1. Ga2ZnMn3 in P4/mmm: ML-r²SCAN formation energy from the elements -0.19 eV/atom
2. MnGaTi3 in Cmcm: ML-r²SCAN formation energy from the elements -0.27 eV/atom
3. Pt4Mg2Ge in C2/m: ML-r²SCAN formation energy from the elements -0.62 eV/atom
4. BiTi5 in Cmmm: ML-r²SCAN formation energy from the elements -0.09 eV/atom
5. SnFeF7 in P21/c: ML-r²SCAN formation energy from the elements -2.66 eV/atom
6. BeCo6Si in Cm: ML-r²SCAN formation energy from the elements -0.11 eV/atom
7. Bi5Sn3Tb in P2/m: ML-r²SCAN formation energy from the elements -0.15 eV/atom
8. Ca4SbSe2Br in I-42m: ML-r2SCANh formation energy from the elements -1.91 eV/atom